Surrogate-model predictions

{"formula": "LaMg3(100) [Fm-3m]/GaSe(0001) [P6_3/mmc] interface", "xc": "ML-r²SCAN+rVV10", "remark": "this method failed a lab check: work of separation", "ideal work of separation [J m⁻²]": 0.6}
{"formula": "Pt2Si(100) [I4/mmm]/CdCl2(0001) [R-3m] interface", "xc": "ML-r²SCAN+rVV10", "remark": "this method failed a lab check: work of separation", "ideal work of separation [J m⁻²]": 0.32}